compound  space group  method  remark  result
NiZn/Ga2AsSb(110) interface  -  ML-r2SCAN with HSE06 band edges  this method failed a lab check  electron Schottky barrier 0.08 eV
InP/In0.375Al0.625As0.4375Sb0.5625 on GaSb(110)  -  ML-HSE06+SOC  this method failed a lab check  Ev(InP) - Ev(In0.375Al0.625As0.4375Sb0.5625) -0.43 eV
Ge0.5Si0.5/Ge0.71875Si0.28125 on GaAs(001)  -  ML-HSE06+SOC  this method failed a lab check  Ec(Si0.28125Ge0.71875) - Ec(Si0.5Ge0.5) 0.21 eV
F3 N1 O2 Sc2 Si1  P-1  ML-r2SCAN  -  hole effective mass 3.12 mₑ